## film of crystalline Mo3NbC4 on a-HfO2
ML-r2SCAN meta-GGA results
remark: a learned potential made the glass; this method failed a lab check
EWF: 4.31 eV

## film of largely disordered Hf3Re on a-HfSiO4, with 7 interfacial O atoms per nm²
ML-r2SCAN meta-GGA results
remark: a learned potential made the glass; this method failed a lab check
EWF: 3.77 eV

## Bi3Co on amorphous ZrO2
ML-r2SCAN meta-GGA results
remark: a learned potential made the glass; this method failed a lab check
EWF: 4.37 eV

## Mo3Pd on amorphous SiO2
ML-r2SCAN meta-GGA results
remark: a learned potential made the glass; this method failed a lab check
EWF: 4.21 eV

## film of AuNi on a-HfO2, with 2 interfacial O atoms per nm²
ML-r2SCAN meta-GGA results
remark: a learned potential made the glass; this method failed a lab check
EWF: 5.15 eV

## film of largely disordered ScTa on a-HfSiO4
ML-r2SCAN meta-GGA results
remark: a learned potential made the glass; this method failed a lab check
EWF: 3.76 eV

## film of Ru3Pb on a-HfO2
ML-r2SCAN meta-GGA results
remark: a learned potential made the glass; this method failed a lab check
EWF: 4.30 eV

## crystalline TiAlN2 on amorphous Al2O3 with 2 O/nm² between them
ML-r2SCAN meta-GGA results
remark: a learned potential made the glass; this method failed a lab check
EWF: 3.83 eV

## IrNb on amorphous ZrO2
ML-r2SCAN meta-GGA results
remark: a learned potential made the glass; this method failed a lab check
EWF: 4.11 eV

## film of crystalline NiW on a-HfO2, with 7 interfacial O atoms per nm²
ML-r2SCAN meta-GGA results
remark: a learned potential made the glass; this method failed a lab check
EWF: 4.76 eV

## film of La3Cr on a-HfO2
ML-r2SCAN meta-GGA results
remark: a learned potential made the glass; this method failed a lab check
EWF: 3.30 eV

## film of Bi3Cr on a-SiO2
ML-r2SCAN meta-GGA results
remark: a learned potential made the glass; this method failed a lab check
EWF: 4.08 eV